Be₂CdNiTe₂S₂ (space group P4/mmm, No. 123) (calculated at 300 K) was studied in ML-r²SCAN+rVV10, where its phonon frequency below which 50% of the heat is carried equals 57 1/cm. Within ML-DFT-r2SCAN, CaNp₃Bi₄O₁₂ (space group P1, No. 1) is found to have a Poisson's coefficient ν of 0.32. Within ML-r²SCAN with HSE06 band edges, a carbon antisite on the hydrogen site (C(H)) in C₂H₅O₂N (space group P2₁/m, No. 11) (in the growth regime where the defect forms most readily) (remark: further charges may be stable) is found to have a ΔEf(q = +1) with the Fermi energy at the VBM of -0.7 eV. Within ML-r²SCAN+rVV10, SrSbS2I (space group C2/m) is found to have a C44 of 17 GPa. Within ML-DFT-r2SCAN, Co3Ni4Si2 (space group P-62m) is found to have a C11 of 334 GPa. Ba₄YSbO₈ (space group Cmmm, No. 65) was studied in ML-DFT-HSE06, where its predicted SOC-corrected minimum direct gap equals 4.8 eV. La₄Al₄Br₅ (space group C2/m, No. 12) was studied in ML-r²SCAN+rVV10, where its max. plasma freq. equals 2.2 eV. Within ML-r²SCAN+U, Mg₃VO₄ (space group Cmmm, No. 65) (calculated at 300 K) is found to have a median lifetime of heat-carrying phonons of 11 ps. Y₂Pd₃CuSi₄ (space group P4̄m2, No. 115) was studied in ML-DFT-r2SCAN, where its reflectivity for light of wavelength 450 nm equals 42 %. La₂YbNaH₃ (space group P4/mmm, No. 123) was studied in ML-r²SCAN+rVV10, where its modulus of elasticity equals 58 GPa. triclinic HfZrO₄ (110) [baddeleyite (110)] covered by orthorhombic BaPdS₂ (010) was studied in ML-r²SCAN+rVV10 with HSE06 band edges, where its conduction band lineup (film measured from the substrate) equals -2.2 eV. Sr2MgWO6 (space group Pnma) was studied in ML-DFT-r2SCAN, where its predicted logarithmic volume derivative of the minimum direct bandgap equals -1.0 eV. Cd(OH)F (space group P3̄m1, No. 164) was studied in ML-r²SCAN+D4, where its V/N equals 12 Å³ per atom. NaCuNiF₆ (space group P3̄1c, No. 163) was studied in ML-r²SCAN+U, where its C33 equals 58 GPa. NaAlAs (space group C2/m, No. 12) was studied in ML-r²SCAN+rVV10 shifted to the HSE06 gap, where its static index of refraction (electronic only) equals 2.9. A lithium substitutional on zinc (Li(Zn)) in ZnGeO₃ (space group Pnma, No. 62) (in the growth regime where the defect forms most readily) was studied in ML-r²SCAN with HSE06 band edges (remark: further charges may be stable), where its ΔEf(q = 0) with the Fermi energy at the VBM equals 1.8 eV.